Machine-learning estimates, not calculations

- 4H-SiC (space group P63mc), nearest-neighbour configuration of interstitial Cr and F at an interstitial site: ML-HSE06 complex binding energy, Cr_i(0) + F_i(-1) → Cr_i–F_i(-1) 0.64 eV
- wurtzite GaN, arsenic on the gallium site paired with iron at a gallium site: ML-estimated HSE06 complex binding energy with E_F at the valence band's top 0.05 eV
- monoclinic HfO2, C_O-Mo_Hf complex: ML-estimated HSE06 binding energy of the pair in charge state -3 -0.19 eV
- monoclinic Ga2O3, 1NN complex of Zn on the Ga sublattice with substitutional O on the Ga site: surrogate HSE06 complex binding energy for total charge -1 0.41 eV